# A fitted model's guesses (not first-principles results)

When CsSr3YGeS6 (P-1) is calculated with ML-r2SCAN+rVV10, the largest phonon DOS gap is 10 cm⁻¹.